Crystal	Symmetry	Method	Remark	Result
YGd<sub>2</sub>O<sub>3</sub>ClF<sub>2</sub> (001)	P4/nmm	ML-r2SCAN+rVV10	-	valence band maximum below the vacuum level 7.62 eV
Gd2CdS4	Fd-3m	ML-r2SCAN+rVV10	-	estimated E<sub>g</sub> 1.42 eV
SnGa<sub>5</sub>In<sub>6</sub>	C2/m	ML-DFT-r2SCAN	-	bulk resistivity at room temperature 18.1 uOhm cm
B3H5Br5O6	P-1	ML-r2SCAN+rVV10	-	bulk modulus 13.7 GPa
amorphous Si54Sr38Al8 oxide	-	ML-DFT-r2SCAN	a learned potential made the glass	formation energy -3.13 eV/atom
AlSe<sub>2</sub>	C2/m	ML-DFT-r2SCAN	-	optical dielectric constant 6.77
CuGa15As15Te	R3m	ML-DFT-r2SCAN	-	estimated E<sub>g</sub> 0.00 eV
Cr2In9Te4Se6	P63/m	ML-DFT-r2SCAN	-	Drude plasma energy ħΩ_p 1.13 eV